Within ML-HSE06+SOC, In0.5Ga0.5P/Cd0.125Mg0.875Se on GaAs(001) (remark: this method failed a lab check) is found to have an electron barrier from the first layer into the second of 0.14 eV.

Within ML-HSE06+SOC, the InSb0.0625P0.9375/Ga0.125In0.875P interface (substrate: GaAs(001)) (remark: this method failed a lab check) is found to have an electron barrier from the first layer into the second of 0.10 eV.

the In0.1875Al0.8125As0.5625P0.4375/AlAs interface (substrate: In0.375Ga0.625As(001)) was studied in ML-HSE06+SOC (remark: this method failed a lab check), where its electron barrier from the first layer into the second equals 0.05 eV.

Within ML-HSE06+SOC, the GaP0.375As0.625/Al0.6875Ga0.3125As0.6875P0.3125 interface (substrate: Si0.25Ge0.75(110)) (remark: this method failed a lab check) is found to have an electron barrier from the first layer into the second of -0.07 eV.

the InSb0.125As0.875/InSb0.1875P0.8125 interface (substrate: Ga0.75Al0.25As(001)) was studied in ML-HSE06+SOC (remark: this method failed a lab check), where its electron barrier from the first layer into the second equals 0.39 eV.

Within ML-HSE06+SOC, the Ga0.3125In0.6875As/In0.9375Al0.0625As0.9375P0.0625 interface (substrate: InP(001)) (remark: this method failed a lab check) is found to have an electron barrier from the first layer into the second of 0.05 eV.

Si0.21875Ge0.78125/In0.5Al0.5As on Si0.75Ge0.25(110) was studied in ML-HSE06+SOC (remark: this method failed a lab check), where its electron barrier from the first layer into the second equals -0.13 eV.

the InP/In0.75Ga0.25As0.9375P0.0625 interface (substrate: In0.125Al0.875Sb(001)) was studied in ML-HSE06+SOC (remark: this method failed a lab check), where its electron barrier from the first layer into the second equals -0.42 eV.

Within ML-HSE06+SOC, Mg0.125Zn0.875O/Al0.5Ga0.5N on Al0.1875Ga0.8125N(10−10) (remark: this method failed a lab check) is found to have an electron barrier from the first layer into the second of 0.74 eV.

Within ML-HSE06+SOC, Al0.8125In0.1875N/In0.3125Al0.6875N on GaN(10−10) (remark: this method failed a lab check) is found to have an electron barrier from the first layer into the second of -0.49 eV.

Within ML-HSE06+SOC, the GaP/GaP0.4375As0.5625 interface (substrate: Al0.5625Ga0.4375As(001)) (remark: this method failed a lab check) is found to have an electron barrier from the first layer into the second of 0.24 eV.

the Cd0.8125Zn0.1875Se/Cd0.4375Zn0.5625Te interface (substrate: GaSb(001)) was studied in ML-HSE06+SOC (remark: this method failed a lab check), where its electron barrier from the first layer into the second equals 0.97 eV.

In0.75Ga0.25As0.75Sb0.25/InP0.3125Sb0.6875 on In0.425Ga0.575As(110) was studied in ML-HSE06+SOC (remark: this method failed a lab check), where its electron barrier from the first layer into the second equals 0.12 eV.

Within ML-HSE06+SOC, the Zn0.125Cd0.875Se0.625Te0.375/MgTe interface (substrate: CdSe0.1875Te0.8125(110)) (remark: this method failed a lab check) is found to have an electron barrier from the first layer into the second of 1.63 eV.

the In0.5625Ga0.4375As0.75Sb0.25/Al0.6875In0.3125As interface (substrate: InP(001)) was studied in ML-HSE06+SOC (remark: this method failed a lab check), where its electron barrier from the first layer into the second equals 0.72 eV.

Within ML-HSE06+SOC, the Zn0.5625Mg0.4375S0.5Se0.5/AlAs interface (substrate: Ge(110)) (remark: this method failed a lab check) is found to have an electron barrier from the first layer into the second of 0.07 eV.

the Mg0.4375Hg0.5625S/Ga0.625Al0.375As interface (substrate: In0.625Al0.3125Ga0.0625P(001)) was studied in ML-HSE06+SOC (remark: this method failed a lab check), where its electron barrier from the first layer into the second equals 0.98 eV.

the Al0.6875Ga0.3125As0.375Sb0.625/InSb0.125As0.875 interface (substrate: AlSb(110)) was studied in ML-HSE06+SOC (remark: this method failed a lab check), where its electron barrier from the first layer into the second equals -1.08 eV.

the Ga0.5625In0.4375P/Ge0.96875Si0.03125 interface (substrate: GaAs(001)) was studied in ML-HSE06+SOC (remark: this method failed a lab check), where its electron barrier from the first layer into the second equals -0.22 eV.

the Si0.3125Ge0.625Sn0.0625/Si interface (substrate: GaAs(110)) was studied in ML-HSE06+SOC (remark: this method failed a lab check), where its electron barrier from the first layer into the second equals -0.40 eV.

the Ga0.875Al0.125As/In0.375Al0.5625Ga0.0625P interface (substrate: AlSb(001)) was studied in ML-HSE06+SOC (remark: this method failed a lab check), where its electron barrier from the first layer into the second equals 0.41 eV.

Within ML-HSE06+SOC, the ZnSe/Ga0.9375In0.0625As interface (substrate: In0.6875Al0.3125As(001)) (remark: this method failed a lab check) is found to have an electron barrier from the first layer into the second of -0.42 eV.

the AlP0.625As0.375/Al0.9375In0.0625P interface (substrate: AlP(001)) was studied in ML-HSE06+SOC (remark: this method failed a lab check), where its electron barrier from the first layer into the second equals 0.00 eV.

Within ML-HSE06+SOC, the In0.125Ga0.875As0.6875P0.3125/In0.25Al0.5Ga0.25As0.1875Sb0.8125 interface (substrate: In0.375Ga0.625As(001)) (remark: this method failed a lab check) is found to have an electron barrier from the first layer into the second of 0.51 eV.

Within ML-HSE06+SOC, the AlSb0.375As0.625/In0.5625Al0.4375As0.9375P0.0625 interface (substrate: In0.375Al0.625As(001)) (remark: this method failed a lab check) is found to have an electron barrier from the first layer into the second of -0.34 eV.

the Al0.75In0.25Sb/InP0.8125As0.1875 interface (substrate: InAs0.5P0.5(001)) was studied in ML-HSE06+SOC (remark: this method failed a lab check), where its electron barrier from the first layer into the second equals -0.80 eV.

Within ML-HSE06+SOC, AlSb/GaAs0.5P0.5 on AlAs(001) (remark: this method failed a lab check) is found to have an electron barrier from the first layer into the second of 0.24 eV.

the MgSe0.5S0.5/Mg0.625Hg0.375S interface (substrate: InP(001)) was studied in ML-HSE06+SOC (remark: this method failed a lab check), where its electron barrier from the first layer into the second equals -1.17 eV.

Within ML-HSE06+SOC, the GaSb/GaP0.75As0.25 interface (substrate: AlP0.4375Sb0.5625(001)) (remark: this method failed a lab check) is found to have an electron barrier from the first layer into the second of -0.41 eV.

Al0.6875Ga0.3125N/In0.1875Ga0.8125N on InN(0001) was studied in ML-HSE06+SOC (remark: this method failed a lab check), where its electron barrier from the first layer into the second equals -0.90 eV.

Within ML-HSE06+SOC, the Si0.375Ge0.53125Sn0.09375/Ge0.0625Si0.9375 interface (substrate: Si(001)) (remark: this method failed a lab check) is found to have an electron barrier from the first layer into the second of -0.13 eV.

Within ML-HSE06+SOC, the In0.5Al0.125Ga0.375As/Al0.4375In0.5625P interface (substrate: GaAs(001)) (remark: this method failed a lab check) is found to have an electron barrier from the first layer into the second of 0.46 eV.